Properties predicted by machine learning (not calculations).

ML-r2SCAN+rVV10 run on V3Sn (110) grown on Bi2Se3 (0001) (remark: this method failed a lab check) finished: work of separation = 3.3 J/m²
ML-r2SCAN+rVV10 run on monoclinic MoTe2 (001) grown on Ba2OTe (001) (remark: this method failed a lab check) finished: work of separation = 0.3 J/m²
ML-r2SCAN+rVV10 run on TaS2 (0001) grown on MgAu (110) (remark: this method failed a lab check) finished: work of separation = 1.3 J/m²
ML-r2SCAN+rVV10 run on F-43m InAs(100) on Fm-3m BaO(100) (remark: this method failed a lab check) finished: work of separation = 0.8 J/m²